# Approximate values from a learned model (not calculations)

Calculations on Dy11Y5O24 (#1) with ML-r²SCAN (remark: without LO-TO splitting) yield a highest phonon wavenumber at q = 0 (without LO–TO splitting) of 607 cm^-1. Calculations on the (103) surface of Sm4Rh5P7 (I-42m) with ML-r²SCAN+rVV10 yield an E_vac − EF of 4.00 eV. With ML-r²SCAN with HSE06 band edges, we obtain for Sn on Mg's site in MgSiAsP (Cc) (in the growth that favours it most) (remark: further charges may be stable) a defect formation energy E^f for a mid-gap Fermi level of 0.91 eV. Calculations on a cubic LiZnP (110)/SiC (110) [F-43m] junction with ML-r²SCAN+rVV10 with HSE06 band edges yield a valence band lineup (LiZnP measured from SiC) of 0.96 eV.